Estimated by a model fitted to DFT

Calculations on hexagonal perovskite Ba5Nb4O15 (0001) covered by trigonal tin diselenide (0001) with ML-estimated r2SCAN+rVV10 yield an interfacial work of separation of 0.36 J/m2.
Calculations on zinc-blende beryllium telluride (110) covered by cubic lanthanum monosulfide (100) with ML-estimated r2SCAN+rVV10 (remark: this method failed a lab check: work of separation) yield an interfacial work of separation of 0.63 J/m2.
Calculations on P63/mmc Ti(10-11) on Pm-3m MgPd(100) with ML-estimated r2SCAN+rVV10 yield an interfacial work of separation of 4.12 J/m2.
Calculations on hexagonal InGaO3 (0001) covered by cubic SrMg (110) with ML-estimated r2SCAN+rVV10 (remark: this method failed a lab check: work of separation) yield an interfacial work of separation of 2.9 J/m2.
With ML-estimated r2SCAN+rVV10, we obtain for a potassium (110)/barium sulfate (100) (baryte structure) stack (remark: this method failed a lab check: a work of adhesion's change between two substrates) an interfacial work of separation of 0.79 J/m2.
Calculations on cuprite cuprous oxide (110) covered by rock-salt thorium monophosphide (100) with ML-estimated r2SCAN+rVV10 (remark: this method failed a lab check: work of separation) yield an interfacial work of separation of 2.13 J/m2.
With ML-estimated r2SCAN+rVV10, we obtain for rocksaline MgMoN2 (10-12) covered by tetragonal copper cadmium germanium selenide (001) an interfacial work of separation of 0.57 J/m2.
Calculations on rhombohedral TlErS2 (0001) covered by fluorite thorium dioxide (111) with ML-estimated r2SCAN+rVV10 yield an interfacial work of separation of 0.3 J/m2.